Estimates, from a fitted model

Columns: ML-estimated enthalpy of formation [eV/atom]; ML-estimated Debye temperature [K]; ML-estimated volume per atom [Å³]; ML-estimated room-temperature thermal conductivity [W/mK]
C4 Cs4 O13 V2 | -2.1 270 16.1 1.85
Ba2Ca3Cl10 (C2/m) | -2.8 230 29 1.19
Cl5 Hf1 | -1.9 150 28 1.31
H5C5PbO3 | -0.40 250 11.0 1.75
In0.94Al0.06As | -0.31 250 28 9.8
Cs2 F6 La1 Na1 (Fm-3m) | -3.6 240 19.6 0.98
C1 Ni1 V2 | -0.40 550 10.7 24.4
Br3 Cl11 Pd1 Rb3 Tl3 | -1.2 120 31 0.487
DySCl | -2.5 230 25 1.96
As2 O9 Si3 | -2.5 430 13.4 3.80
Pd3 Rh1 (P42/mnm) | 0.03 320 14.5 67
Ni1 W1 | -0.04 400 13.2 41.1
RbDy2Br7 | -2.2 130 34 0.59
Cd9 N14 Zr6 | -0.74 400 13.4 6.8
Br2 Cl3 Na2 Sc1 | -2.1 200 27 1.19
Br5 N1 Si2 | -1.0 130 31 1.31